Neural-network predictions (not simulated directly).

crystal & space group & system & theory & ionisation energy [eV] \\
\hline
MnFeZr2O5N & P31m & (0001) surface, from the bulk band edges & ML-DFT-HSE06 & 5.5 \\